Machine-learning estimates, not calculations

[ML-predicted r²SCAN] aluminum(III) oxide in R-3c, diffusion of O-site As via O vacancies, corundum, +1 charge state: migration barrier = 3.07 eV